crystal, space group, system, functional, remark, result
PdSn2Ga, P63/mmc, -, ML-r2SCAN meta-GGA, -, compression modulus 80 GPa
YGa2–4H-SiC(0001) interface, -, -, ML-r2SCAN with HSE06 band edges, this method failed a lab check, n-type SBH 1.29 eV
Sr2NiRh, P21/m, -, ML-r2SCAN meta-GGA, -, compression modulus 40.0 GPa
Tl(0001)–1L-MoSe2 interface, -, -, ML-r2SCAN+rVV10, -, work per unit area to rigidly separate the interface 0.48 J m-2
MgGeO3, Cmcm, "Cl on O's site, in the growth that favours it most", ML-r2SCAN with HSE06 band edges, further charges may be stable, defect formation energy E^f for a mid-gap Fermi level 2.47 eV
Ni2Al(10-12) surface, P63/mmc, -, ML-r2SCAN+rVV10, -, WF 4.73 eV
Rb2WO4(20-1) surface, C2/m, -, ML-r2SCAN meta-GGA, -, E_vac − E_VBM 5.40 eV
K2Np3O8(SeO3)2, P-1, -, ML-HSE06 hybrid DFT, -, estimated band gap Eg 3.26 eV
Ir2CrSn, P4/nbm, -, ML-r2SCAN meta-GGA, -, estimated band gap Eg 0.00 eV
Hf3Sc3Cr8Si6B9, Cmcm, -, ML-r2SCAN meta-GGA, -, electrical resistivity at 300 K 75 μΩ cm
RbHfF5, P-1, -, ML-PBE0, -, static dielectric constant ε0 7.5
Ag2CdGeTeSe3, Cm, "germanium vacancy (V_Ge), growth conditions giving the lowest defect formation energy", ML-r2SCAN+rVV10 with HSE06 band edges, further charges may be stable, defect formation energy E^f for a mid-gap Fermi level 2.16 eV
amorphous Fe65Ta21Co6P8, -, -, ML-r2SCAN meta-GGA, a learned potential made the glass, density 10.29 g/cm^3
film of orthorhombic Ag3PSe4(010) on ScAs(111)B [F-43m], -, -, ML-r2SCAN+rVV10 with HSE06 band edges, -, hole barrier from Ag3PSe4 into ScAs -0.20 eV
film of crystalline Hf3Sc on a-ZrO2, -, -, ML-r2SCAN meta-GGA, a learned potential made the glass; this method failed a lab check, "Φm,eff 3.53 eV"
CeLa2UO8, Pmmm, -, ML-r2SCAN meta-GGA, -, hole mass 1.77 m0